Rough figures, taken from calculations and perturbed at random.

The approximate HSE06 value of the metastable (-/2-) charge transition level below the CBM for the (Ti_Hf + F_O) complex in hafnon (hafnium silicate) is about -0.44 eV.
Entry for N migration by the interstitial mechanism in NiSi2 (Fm-3m, fluorite-type) (remark: The final single points moved r2SCAN's barrier by +0.14 eV, so it depends on the k-points, or on which electronic state a run finds): approximate r2SCAN 3D migration energy barrier Em = 0.5 eV.
Within approximate r2SCAN, the energy difference ΔE (Ge site in the 2nd Si0.5Ge0.5 atomic plane minus main interfacial site) for gallium occupying Ge or Si lattice sites at the interface of Si0.5Ge0.5 on (111)-oriented silicon (impurity sheet density 1.95×10¹⁴ cm⁻²) (remark: the alloy is an ordered stand-in) comes to 0.1 eV.
The short answer is that the approximate HSE06 highest solute-jump saddle-point energy Esp for diffusion of O-site N via O vacancies in Y2O3 (yttrium oxide) (Ia-3, no. 206, bixbyite, singly negative) (remark: At the highest saddle the closed shell isn't the lowest electronic state) is 2.82 eV.
For a system consisting of interstitial Br at the Ge/Si(110) interface (impurity sheet density 1.59×10¹⁴ cm⁻²) (remark: another sort of site lies lower), the approximate r2SCAN interfacial segregation energy (Si bulk reference) is about -0.25 eV.
As for interstitial Sn (Sn_i) diffusion in Al2O3 (alumina) (C2/m, no. 12, θ-phase, net charge +4) (remark: r2SCAN's barrier changed by +0.51 eV from the smaller supercell to the larger, so it may not be converged in the cell's size; In r2SCAN a form with the displaced host atom further from the guest, or the host further rearranged, lies up to 0.4 eV below the lowest compact form; The r2SCAN search in 100 sites also met a path whose top is at only about 1.6 eV), the migration energy barrier along the [0 0 1] direction with approximate r2SCAN comes out at 2.3 eV.
Question: For Mg on Zr's site next to Ti on Zr's site in monoclinic ZrO2 (P21/c), what is the metastable (-/2-) charge transition level below the CBM in approximate HSE06? Answer: 3.68 eV.
